Rough figures, taken from calculations and perturbed at random.

According to approximate HSE06+SOC, the valence-band offset (first layer minus the second layer) for CdS/MgSe on a (110) InP substrate equals 0.3 eV.
Entry for TiRu on GaN(000-1) (remark: this method failed its lab check): approximate r2SCAN with HSE06 band edges Schottky barrier Φn = about 1.2 eV.
[approximate HSE06] The binding energy for neutral pair from neutral constituents (positive = bound) for the Ti-vacancy pair (Ti_Hf–V_O) in ferroelectric orthorhombic hafnium(IV) oxide is 0.95 eV.
Property: E_mig within the (0 0 1) plane; system: interstitial B (B_i) diffusion in bulk 2H-tungsten(IV) selenide (q = -1); approximate r2SCAN value: about 0.97 eV.
Modelling the orthorhombic MoP2(111)/monoclinic As2S3(010) contact (remark: this method failed a lab check: a barrier's change between two metals on one substrate) with approximate r2SCAN+rVV10 with HSE06 band edges, one finds that the Schottky barrier Φp is 1.97 eV.
The approximate HSE06 functional places the binding energy for neutral pair from neutral constituents (positive = bound) for the Cu-N pair (Cu_Ga–N_As) in ZB gallium monoarsenide at 0.59 eV.
At the approximate HSE06 level, the binding energy for neutral pair from neutral constituents (positive = bound) for the N-Si pair (N_O–Si_Ga) in indium gallium zinc oxide (P2/m, chemically ordered alloy) is about 0.99 eV.
The predicted binding energy for neutral pair from neutral constituents (positive = bound) for Al on Hf's site next to La on Zr's site in HfZrO4 (Pc, an ordered alloy) (remark: Al_Hf–La_Zr(0) can rearrange into a lower defect; the host may rearrange around Al_Hf–La_Zr(0); Al_Hf–La_Zr can rearrange into a lower defect), using approximate HSE06, is about 1.0 eV.
System: the cubic Si(111)/monoclinic ZnSiO3(100) interface; functional: approximate r2SCAN+rVV10 with HSE06 band edges; valence-band offset (film minus the substrate): about 3.6 eV.
For the orthorhombic Cu2GeTe3(101)/cubic Ge(111) contact (remark: this method failed a lab check: a barrier's change between two metals on one substrate), the Schottky barrier Φn expected from approximate r2SCAN+rVV10 with HSE06 band edges is about 0.8 eV.
When the N-H pair (N_O–H_i) in rhombohedral perovskite lanthanum aluminium oxide (remark: the host may rearrange around N_O–H_i(+2)) is treated with approximate HSE06, the metastable (3+/2+) triple donor level below the conduction band is 4.82 eV.
Result for a substitutional B impurity (Ge or Si site) at the Ge-on-Si(110) interface (1.59×10¹⁴/cm²), approximate r2SCAN level, energy change on moving the impurity from the main interface site to a substitutional site in the third atomic layer of Si: 0.2 eV.
For the binding energy for Ge_Y^{+} + N_O^{0} ⇌ (Ge_Y-N_O)^{+} (positive = bound) for the Ge-N pair (Ge_Y–N_O) in cubic yttrium sesquioxide (Ia-3), the approximate PBE0 value is 0.8 eV.
As for P in hcp Co at 800 K, the strongest segregation energy with approximate r2SCAN comes out at -0.32 eV.
Approximate r2SCAN+rVV10 with HSE06 band edges puts the Schottky barrier Φn for the fcc Rh(111)/cubic ZrO2(111) contact (remark: this method failed a lab check: a barrier's change between two metals on one substrate) at about 1.95 eV.
Approximate PBE0 | an In substitutional on Hf in o-hafnium(IV) oxide (Pca21) | metastable (-/2-) double acceptor level above the valence band | about 6.3 eV
